Estimates from a network trained on simulations (not calculations).

MgxZn1−xO (x = 0.25)/InxGa1−xN (x = 0.125) (substrate: ZnO(10−10))
functional: ML-HSE06 + spin-orbit coupling
remark: this method failed a lab check
electron barrier from the first layer into the second: -0.32 eV